Estimated by a model fitted to DFT

Task: estimate the ML-HSE06 result for the beryllium–fluorine complex (Be$_\text{Hf}$–F$_\text{O}$) in ferroelectric orthorhombic HfO$_{2}$.
Answer: binding energy (positive if they attract) (between neutral defects) 5.13 eV